Values estimated by a neural network for possibly hypothetical materials (not calculations)

[an ML model of an optimally tuned hybrid with spin-orbit coupling] Sr₃V₂O₆ [P3̄c1, trigonal]: estimated band gap = 2.72 eV
[ML-HSE06+D3] NaSr₃Ga₃Ge₄Se₉ [C2/c, monoclinic]: estimated band gap = 1.41 eV
[ML-hybrid DFT (HSE06)] Na4LiLa2TlI12 [R3]: estimated band gap = 3.86 eV
[ML-QSGW] Zn₂SiS₂ [P4₂nm, tetragonal]: estimated band gap = 2.28 eV
[ML-hybrid DFT (HSE06)] PtBiCuAu [I-4m2]: estimated band gap = 0.00 eV
[ML-hybrid DFT (HSE06)] HfNbO₄ [P2₁2₁2, orthorhombic]: estimated band gap = 1.33 eV
[ML-GW (G0W0@r2SCAN)] Ag₂ThTe₃ [C2/m, monoclinic]: estimated band gap = 1.86 eV
[ML-hybrid DFT (HSE06)] ZrSc₅Ni₄ [C2/m, monoclinic]: estimated band gap = 0.00 eV
[ML-hybrid DFT (HSE06)] LaNd₅Al₆O₁₈ [P321, trigonal] (remark: 4f levels left out): estimated band gap = 5.69 eV
[ML-hybrid DFT (HSE06)] Cd₃Ni₃SnGe₂ [P2/c, monoclinic]: estimated band gap = 0.00 eV
[ML-HSEsol] Ba₂HgTeO₆ [R3̄, rhombohedral]: estimated band gap = 1.68 eV
[ML-hybrid DFT (HSE06)] ordered Cs₁.₅Rb₁.₅SbF₆ [P3̄m1, trigonal]: estimated band gap = 5.18 eV
[ML-hybrid DFT (HSE06)] Mg₃GeO₅ [Pmma, orthorhombic]: estimated band gap = 4.47 eV
[ML-G0W0 with spin-orbit coupling] ordered Cd₀.₅Zn₀.₅SiSb₂ [I4̄, tetragonal]: estimated band gap = 0.95 eV
[ML-hybrid DFT (HSE06)] LiPa₂Tl₄AgF₁₆ [P1̄, triclinic]: estimated band gap = 3.78 eV
[ML-hybrid DFT (HSE06)] Ti2CO2 [C2/c]: estimated band gap = 0.45 eV
[ML-hybrid DFT (HSE06)] Mg₂Zn₃Si₂O₈(O₂) [C222₁, orthorhombic]: estimated band gap = 4.24 eV
[ML-hybrid DFT (HSE06)] SrNiIrSi₂ [I4mm, tetragonal]: estimated band gap = 0.00 eV
[ML-hybrid DFT (HSE06)] ordered Ba₀.₅Sr₀.₅HoGeO₄ [P2₁/c, monoclinic] (remark: 4f levels left out): estimated band gap = 4.80 eV
[ML-hybrid DFT (HSE06)] ordered InTe₀.₇₅Se₀.₂₅ [P2/c, monoclinic]: estimated band gap = 0.00 eV
[an ML model of an optimally tuned hybrid with spin-orbit coupling] Li2GaBiSe4 [C2]: estimated band gap = 1.83 eV
[ML-HSEsol] Mn₈GaTe₆Se₃ [P1, triclinic]: estimated band gap = 1.63 eV
[ML-hybrid DFT (HSE06)] Pb2Ge3O8 [P4332]: estimated band gap = 4.09 eV
[ML-HSE06+D3] Zr₃S₃N₂ [Cmcm, orthorhombic]: estimated band gap = 2.15 eV